ML estimates for possibly hypothetical materials (not simulated directly):

With ML-r²SCAN, we obtain for monoclinic KH2PO3S [Cm] a shear elastic modulus of 13.5 GPa.
Calculations on the orthorhombic CuBS2 (110) surface [Pca21] with ML-r²SCAN yield a valence band maximum below the vacuum level of 5.43 eV.
Calculations on monoclinic SrSc(PO4)2 [C2/m] with ML-r2SCAN+U (remark: without LO-TO splitting) yield a highest phonon wavenumber at q = 0 (without LO–TO splitting) of 1109 1/cm.
Calculations on the (112) surface of Ba2Sr2Ni2SnAs [I4/mmm] with ML-r²SCAN yield a work function φ of 2.26 eV.
With an ML model of a dielectric-dependent hybrid + spin-orbit coupling, we obtain for the β-(Al0.375Ga0.625)2O3/β-AlIn0.5Ga0.5O3 interface (substrate: β-Al0.75Ga1.25O3(001)) (remark: this method failed a lab check) a valence band step from the second layer to the first layer of -0.21 eV.
With ML-r²SCAN, we obtain for La2RuIr3Al4 [P-4m2] a ħω_p of 3.68 eV.
With ML-HSE06, we obtain for monoclinic magnesium zirconium molybdenum oxide Mg2ZrMoO6 [P21/c] an estimated energy band gap of 1.75 eV.
With ML-r2SCAN, from the Fermi surface, we obtain for ScCo2B2 [Imm2] a mean plasma energy ħω_p of 3.96 eV.
Calculations on interstitial O in NiMnO3 [Pnma] (in the growth that favours it most) with ML-r2SCAN with HSE06 band edges (remark: further charges may be stable) yield an energy of defect formation with the Fermi level at the gap centre of 3.99 eV.
With ML-r²SCAN, we obtain for crystalline AuOsN2 on top of a-Al2O3 (remark: a learned potential made the glass) an unrelaxed W_ad of 1.27 J m⁻².
With ML-r2SCAN+rVV10, we obtain for triclinic Li4Sn2Te4SeS [P-1] (remark: without LO-TO splitting) a highest phonon wavenumber at q = 0 (without LO–TO splitting) of 390 1/cm.
Calculations on Ge and Ta on each other's sites in Ta4Ge2C [Pbam] (charge: 0) with ML-r²SCAN yield a site-exchange energy for two neighboring atoms of 4.30 eV.